Estimates, from a fitted model

For each compound: ML-estimated formation enthalpy per atom [eV/atom]; ML-estimated atomic volume [Å^3]
Ni7Se8 (nickel selenide), -0.36 15.91
Na2LiIO, -1.62 19.78
I-43d BaNd2Se4, -2.24 28.0
La4BC2Br3, -1.35 24.0
Re3NdH3S3O18, -1.67 13.42
Zr3P (zirconium phosphide), -0.98 19.79
intermetallic Hf4Bi, -0.32 22.5
Ba2MoO5, -2.80 15.92